Estimates from a network trained on simulations for possibly hypothetical materials (not calculations):

Calculations on TeS7Cl2 (Pnma) with ML-HSE06 hybrid DFT yield a predicted E_gap of 3.0 eV.

Calculations on Sc3Rb3PoSe5 (Cm, no. 8) with an ML model of an optimally tuned hybrid with spin-orbit coupling yield a predicted E_gap of 2.1 eV.

With ML-HSE06 hybrid DFT, we obtain for WY4Se2S (Imma, no. 74) a predicted E_gap of 0.0 eV.

With ML-HSE06 hybrid DFT, we obtain for Pd3Ba2SiO10 (Pc, no. 7) a predicted E_gap of 2.0 eV.

With ML-HSE06 hybrid DFT, we obtain for V3Te3Se (P6_3mc, no. 186) a predicted E_gap of 0.2 eV.

With ML-HSE06 hybrid DFT, we obtain for C13H16N4O3 (P-1, no. 2) a predicted E_gap of 3.5 eV.

Calculations on Sr3InAs3 (Cmce) with an ML model of an optimally tuned hybrid with spin-orbit coupling yield a predicted E_gap of 1.4 eV.

With ML-HSE06 hybrid DFT, we obtain for Ag2CaF4 (Cmmm, no. 65) a predicted E_gap of 3.0 eV.

Calculations on AlInMgSiS6 (P3_1, no. 144) with ML-HSE06 hybrid DFT yield a predicted E_gap of 3.3 eV.

Calculations on InSb2Se4 (R-3m, no. 166) with ML-HSE06 hybrid DFT yield a predicted E_gap of 0.0 eV.

Calculations on Mo3Te2Sb4 (P-6m2, no. 187) with ML-HSE06 hybrid DFT yield a predicted E_gap of 0.8 eV.

Calculations on Ca7K2 (Cmcm, no. 63) with ML-HSE06 hybrid DFT yield a predicted E_gap of 0.0 eV.

With ML-HSE06 hybrid DFT, we obtain for V3Cd2Cl8 (C2/m, no. 12) a predicted E_gap of 2.2 eV.

Calculations on GaNi4O6 (R-3c, no. 167) with ML-HSE06 hybrid DFT yield a predicted E_gap of 0.0 eV.

With ML-HSE06 hybrid DFT, we obtain for Zr4CaN6 (Cmcm, no. 63) a predicted E_gap of 1.4 eV.

With ML-HSE06 hybrid DFT, we obtain for Cr7TiBr12 (I4/m, no. 87) a predicted E_gap of 1.6 eV.

Calculations on Au2PdF8 (C2, no. 5) with ML-HSE06 hybrid DFT yield a predicted E_gap of 2.3 eV.

Calculations on Ag47InTe12S12 (P1, no. 1) with ML-HSE06 hybrid DFT yield a predicted E_gap of 0.8 eV.

With ML-HSE06 hybrid DFT, we obtain for Ba4HfNi2Bi2S11 (P42/m) a predicted E_gap of 1.7 eV.

Calculations on TaSn2Se6 (C2/m, no. 12) with ML-HSE06 hybrid DFT yield a predicted E_gap of 0.0 eV.

Calculations on AgCsF6 (Pa-3, no. 205) with ML-HSE06 hybrid DFT yield a predicted E_gap of 3.6 eV.

Calculations on Sc4O7 (C2/m, no. 12) with ML-HSE06 hybrid DFT yield a predicted E_gap of 5.0 eV.

Calculations on Sr20Ag17Au16 (Cm) with ML-HSE06 hybrid DFT yield a predicted E_gap of 0.0 eV.

With ML-HSE06 hybrid DFT, we obtain for Ir6AlSb (P4/mmm) a predicted E_gap of 0.0 eV.